Surrogate-model predictions

At the ML-estimated r2SCAN+rVV10 level, ZrGe2(010) on ZrNi3(0001) shows a work of separation of 3.4 J/m².
According to ML-estimated r2SCAN+rVV10, Bi2Al4O9(010) on Si3Ge(112) [diamond structure (110)] has a work of separation of 1.4 J/m².
At the ML-estimated r2SCAN+rVV10 level, LaZn(110) on BiGaO3(001) (remark: this method failed a lab check: work of separation) shows a work of separation of 2.3 J/m².
According to ML-estimated r2SCAN+rVV10, SrTl(110) on BaZnF4(010) (remark: this method failed a lab check: work of separation) has a work of separation of 0.9 J/m².
At the ML-estimated r2SCAN+rVV10 level, Au(111) on Y3Ge4(001) shows a work of separation of 2.3 J/m².
At the ML-estimated r2SCAN+rVV10 level, YPt2(110) on GaP(110) (remark: this method failed a lab check: work of separation) shows a work of separation of 1.9 J/m².
At the ML-estimated r2SCAN+rVV10 level, RuO2(100) on CdTe(111)A (remark: this method failed a lab check: work of separation) shows a work of separation of 0.9 J/m².
At the ML-estimated r2SCAN+rVV10 level, Sc(0001)/scheelite-structured HfGeO4(112) (remark: this method failed a lab check: a work of adhesion's change between two substrates) shows a work of separation of 3.5 J/m².